Estimated by a model fitted to DFT

compound & symmetry & system & theory & remark & E(2+/+) - E_VBM [eV] \\
\hline
monoclinic HfO2 & P21/c & Se on O's site next to interstitial Fe & ML-estimated hybrid DFT (HSE06) & shallow levels aren't counted & 2.56 \\